ML-DFT-r2SCAN gives the (001) surface of intermetallic Nb₅VIr₂ [P4̄m2] a surface energy of 2.8 J/m².

ML-DFT-r2SCAN predicts that Co8RuSe8 [Fm-3m] (remark: without LO-TO splitting) has a top optical phonon of 312 cm⁻¹.

ML-r²SCAN+rVV10 gives amorphous Ta-C-N-Cu (26 at.% C, 24 at.% N and 9 at.% Cu, balance Ta, 2.743 g/cc) (remark: a learned potential made the glass) a formation energy of -0.4 eV/atom.

an ML model of the study of a defect (r²SCAN+rVV10, against HSE06's band edges) gives interstitial H in Te17Se12 [P1] (remark: further charges may be stable) a defect's formation energy in mid-gap, under the growth that favours it of 0.9 eV.

an ML model of the study of adsorption in HSE06 (starting from r²SCAN's structures) gives the (010) surface of AuPr2Ni2 [Cmmm] an adsorption energy of F by HSE06 of -2.0 eV.

ML-DFT-r2SCAN gives the (110) surface of CaSmHf₂N₄ (calcium samarium hafnium nitride) [Imma] a surface energy of 1.1 J/m².

ML-DFT-r2SCAN gives intermetallic YMgTaCu₄ [I4/mmm] a bulk modulus of 109 GPa.

ML-DFT-r2SCAN predicts that intermetallic TiV₄Ir₅ [P4/mmm] has a plasma frequency of 5.1 eV.

an ML model of a dielectric-dependent hybrid + SOC predicts that the β-Al₀.₅In₀.₅GaO₃–β-Al₁.₅In₀.₂₅Ga₀.₂₅O₃ heterointerface, pseudomorphic on β-Al₀.₅In₀.₂₅Ga₁.₂₅O₃(010) (remark: this method failed a lab check) has a hole barrier from the first layer into the second of 0.4 eV.

ML-DFT-r2SCAN gives the dilute limit of Se doping in Zr [P6₃/mmc] a heat of solution from its element of -1.2 eV.

ML-r²SCAN+rVV10 gives BaNa₂SiS₅ [I4̄2m] a bulk modulus of 34 GPa.

ML-DFT-r2SCAN predicts that CdIn6SnAs2Se9 [Cm] has an electronic permittivity of 7.7.